Machine-learning estimates for real and hypothetical materials.

Task: estimate the ML-DFT-r2SCAN result for Sr3La on amorphous HfO2 (remark: a learned potential made the glass).
Answer: unrelaxed work of separation 2.80 J/m²

Task: estimate the ML-r2SCAN+rVV10 result for MgGa (P4/mmm).
Answer: formation energy -0.13 eV/atom

Task: estimate the ML-DFT-r2SCAN result for the Rh4Cu3Ge (116) surface (No. 139).
Answer: work function 4.83 eV

Q: What does ML-DD-RSH-CAM give for Cu vacancy in C10H6Cu2N4 (C2/c) (remark: further charges may be stable)?
A: The transition level above valence band (+1/0) is 0.55 eV.

Task: estimate the ML-DFT-r2SCAN result for a dilute Ge impurity in bcc Rh.
Answer: heat of solution from its element -0.88 eV

Task: estimate the ML-r2SCAN and r2SCAN+rVV10 result for LiClO4·3H2O (No. 186).
Answer: static dielectric constant 5.11

Task: estimate the ML-DFT-r2SCAN result for K2LiScNbF10 (No. 225).
Answer: static dielectric constant 8.3

Q: What does ML-DFT-r2SCAN give for an amorphous SiO2/HfO2 stack with an oxide layer whose cations are 75% tantalum and 25% yttrium (remark: a learned potential made the glass; this method failed a lab check; the HfO2 is largely crystalline)?
A: The threshold shift is -0.167 V.

Task: estimate the ML-r2SCAN with HSE06 band edges result for an erbium substitutional on strontium (ErSr) in Sr2ZnO3 (No. 62) (remark: further charges may be stable; 4f levels left out).
Answer: transition level above valence band (+1/0) 4.28 eV

Q: What does ML-r2SCAN with HSE06 band edges give for beryllium on the aluminum site (BeAl) in LiBe2AlTe4 (No. 121) (remark: further charges may be stable)?
A: The transition level above valence band (+1/0) is 0.14 eV.

Task: estimate the ML-DFT-r2SCAN result for Ce2Rh5Pt (No. 55).
Answer: predicted band gap 0.00 eV

Task: estimate the ML-r2SCAN with HSE06's shift result for amorphous Ga12In6Se82 (remark: a learned potential made the glass; this method failed a lab check).
Answer: predicted Tauc gap 1.30 eV